Rough figures, taken from calculations and perturbed at random.

The table lists the approximate r2SCAN+rVV10 with HSE06 band edges conduction band offset of PrN with respect to HfS2 for the PrN(100)/HfS2(0001) heterointerface (remark: 4f levels left out) as about 0.63 eV.
In approximate HSE06+SOC, the conduction band offset of In0.5625Al0.4375As0.125P0.4375Sb0.4375 with respect to Zn0.4375Cd0.5625Se associated with Zn0.4375Cd0.5625Se/In0.5625Al0.4375As0.125P0.4375Sb0.4375 on InP(110) (remark: this method failed a lab check: barrier for electrons) is about 0.7 eV.
Question: For Ni2In3 on InAlAs2(001) (remark: this method failed its lab check), what is the n-type SBH in approximate r2SCAN with HSE06 band edges? Answer: 0.83 eV.
Evaluating the conduction band offset of InSb with respect to In0.6875Ga0.3125Sb for the junction between InxGa1−xSb (x = 0.6875) and InSb, coherently strained to (001)-oriented InP0.125Sb0.875 (remark: a layer has next to no gap) with approximate HSE06+SOC gives about -0.19 eV.
The entry for the junction between In0.4375Al0.5Ga0.0625As and GaAs1−xSbx (x = 0.625), coherently strained to (001)-oriented InP records the approximate HSE06+SOC conduction band offset of GaAs0.375Sb0.625 with respect to In0.4375Al0.5Ga0.0625As as about -0.24 eV.
For the conduction band offset of SrAu2O4 with respect to InGaSb2 for the SrAu2O4(112)/InGaSb2(100) [zincblende (110)] heterointerface, the approximate r2SCAN+rVV10 with HSE06 band edges value is about 0.5 eV.
In this work, the metastable (+/2+) defect level below the bottom of the conduction band for the indium-gallium pair (In_Ga–Ga_i) in wurtzite gallium(III) nitride at the approximate DFT-HSE06 level is 1.01 eV.
Note on the sulfur-silicon pair (SAs–SiAs) in zinc-blende gallium(III) arsenide: binding energy of the complex (S_As^+ + Si_As^- ⇌ (S_As-Si_As)^0, energy cost of separating the pair) with approximate DFT-HSE06 is 0.36 eV.
At the approximate DFT-HSE06 level, the binding energy of the complex (neutral pair from neutral constituents, energy cost of separating the pair) for N on O's site next to N on O's site in MgO (Fm-3m) is about 1.0 eV.
We report the approximate DFT-r2SCAN metastable (0/+) defect level above the top of the valence band for N on O's site next to Ti on Zr's site in monoclinic ZrO2 (P21/c) as about 1.2 eV.
